Formula  Space group  Case  Functional  Result
monoclinic Co₄Ga₁₃(101)  C2/m  -  an ML model of the study of adsorption in HSE06+D4 (starting from r²SCAN's structures)  adsorption energy of H by HSE06+D4 -0.53 eV
trigonal Hf₃MgAl₂O₉  P3̄m1  -  ML-r²SCAN  estimated band gap 0.00 eV
triclinic BaNiPuO₆  P1̄  -  ML-r²SCAN+U  hole mass 6.6 m_e
orthorhombic Y₂InMg  Cmcm  neutral Mg vacancy (VMg), Mg-rich conditions  ML-r²SCAN  formation energy 1.28 eV